According to ML-r2SCAN with HSE06's shift, amorphous lanthanum titanium hafnium oxide (La0.53Ti0.43Hf0.04O1.735) (remark: a learned potential made the glass; this method failed a lab check) has an estimated Tauc-plot optical bandgap of 4.59 eV.
According to ML-r2SCAN with HSE06's shift, amorphous Ga53Ti16Se31 (remark: a learned potential made the glass; this method failed a lab check) has an estimated Tauc-plot optical bandgap of 1.53 eV.
At the ML-r2SCAN with HSE06's shift level, a-SiCaON (22.7 at.% Si, 17.1 at.% Ca, 55.3 at.% O and 4.8 at.% N) (remark: a learned potential made the glass; this method failed a lab check) shows an estimated Tauc-plot optical bandgap of 5.91 eV.
At the ML-r2SCAN with HSE06's shift level, a-Sb-Te-Se (30 at.% Te and 26 at.% Se, balance Sb) (remark: a learned potential made the glass; this method failed a lab check) shows an estimated Tauc-plot optical bandgap of 0.80 eV.
At the ML-r2SCAN with HSE06's shift level, amorphous magnesium aluminum boron oxide (Mg0.86Al0.07B0.07O1.07) (remark: a learned potential made the glass; this method failed a lab check) shows an estimated Tauc-plot optical bandgap of 4.43 eV.
According to ML-r2SCAN with HSE06's shift, a-Sb-Te-As-S (13 at.% Te, 8 at.% As and 5 at.% S, balance Sb) (remark: a learned potential made the glass; this method failed a lab check) has an estimated Tauc-plot optical bandgap of 0.27 eV.
According to ML-r2SCAN with HSE06's shift, a-Mo-Se-Si (37 at.% Se and 22 at.% Si, balance Mo) (remark: a learned potential made the glass; this method failed a lab check) has an estimated Tauc-plot optical bandgap of 2.10 eV.
At the ML-r2SCAN with HSE06's shift level, amorphous Mg78Ti22 oxide (remark: a learned potential made the glass; this method failed a lab check) shows an estimated Tauc-plot optical bandgap of 4.47 eV.
According to ML-r2SCAN with HSE06's shift, a-Ge-Se-Te-As (29 at.% Se, 18 at.% Te and 17 at.% As, balance Ge) (remark: a learned potential made the glass; this method failed a lab check) has an estimated Tauc-plot optical bandgap of 0.77 eV.
According to ML-r2SCAN with HSE06's shift, a-S-Ge-As-Se (20 at.% Ge, 6 at.% As and 6 at.% Se, balance S) (remark: a learned potential made the glass; this method failed a lab check) has an estimated Tauc-plot optical bandgap of 2.36 eV.
At the ML-r2SCAN with HSE06's shift level, amorphous germanium gallium oxide (Ge0.69Ga0.31O1.845) (remark: a learned potential made the glass; this method failed a lab check) shows an estimated Tauc-plot optical bandgap of 4.07 eV.
At the ML-r2SCAN with HSE06's shift level, amorphous silicon calcium boron oxide (Si0.62Ca0.3B0.08O1.66) (remark: a learned potential made the glass; this method failed a lab check) shows an estimated Tauc-plot optical bandgap of 6.67 eV.